Neither calculated nor measured, every value below is a machine-learned model's estimate of what the named method would find. Some random noise has been added.

We report the estimated r2SCAN segregation energy (best interface site versus semiconductor bulk, negative values favour pile-up) for a single Mo interstitial at an interface site in the Mo3Si (A15)/Ge(110) stack (remark: an idealized interface) as -3.4 eV.
Note that the estimated r2SCAN bulk-to-interface segregation energy for one Cu atom in an interstitial position at the SiGe(001) face beneath a layer of amorphous Si0.6Ca0.4O1.16N0.29 (remark: an idealized interface; a learned potential made the glass) is -0.98 eV.
For substitutional B on the Si site at the Si(111) face beneath a layer of Ca2N (relaxed from COD 2200084) (remark: an idealized interface), the estimated r2SCAN interfacial segregation energy is -0.3 eV.
For reference, the estimated r2SCAN+rVV10 impurity-modified work of separation for the Ir(001)/Pd2Si(0001) (Fe2P structure) interface with 12.9 atoms of C per square nanometre (remark: this method has passed no lab check, and failed one on pairs that react) is 2.4 J/m².
The estimated r2SCAN prediction for the segregation energy per dopant atom of a single Sc interstitial at the interface of Si(111) with an overlayer of Zr2Si (remark: an idealized interface) is -1.5 eV.
Within estimated HSE06, the pairwise binding energy for the first-neighbour pair formed by the Na_i defect and O occupying one Ge site in SiGe, ordered as zinc blende (the real alloy is random) (remark: all defects neutral) comes to 1.18 eV.
For the first-neighbour pair formed by one C atom in place of a host Se atom and an added Mn atom on top of the layer in monolayer WSe2, we find the estimated HSE06 neutral complex binding energy to be about 2.45 eV.
Our estimated r2SCAN estimate of the relaxed interfacial work of separation for the Au(111)/BaSO4(100) (baryte structure) stack with 11.2 atoms/nm² of Mg between the layers (remark: not checked against measurements) is about 0.1 J/m2.
Modelling an interstitial B atom at the interface of Ni2Si (Co2Si type) on Ge(110) (remark: an idealized interface) with estimated r2SCAN, one finds that the segregation energy (energy change on moving the dopant from inside the semiconductor to its most stable interface site) is -2.8 eV.
Within estimated r2SCAN, the film-substrate work of separation (including relaxation, with the impurity remaining on the surface where it is more stable) for the Tl(0001)/W2C(111) (ζ-Fe2N structure) interface with 6.1e14 Si atoms per square centimetre (remark: not checked against measurements) comes to 0.8 J/m².
When a single Cd atom replacing Ga and Nb substituting for Ga side by side in In0.5Ga0.5As, with In and Ga in alternate (001) planes (the real alloy is mostly random) is treated with estimated HSE06, the binding energy (energy released when two neutral defects form a neutral pair) is 1.27 eV.
As for P occupying one Te site in the first coordination shell of As substituting for Te in zinc-blende CdTe, the binding energy (separated minus paired, all defects neutral) with estimated HSE06 comes out at 0.5 eV.
